# Estimates from a network trained on simulations for materials that may not exist

We ran ML-r2SCAN+U+rVV10 on Cl3 Pd1 [P1] (300 K) and found that its isotopically pure lattice thermal conductivity is 1.89 W/(m K). We ran ML-DFT-LDA on Ag2 Sr1 [P6/mmm] and found that its estimated band gap is 0.00 eV.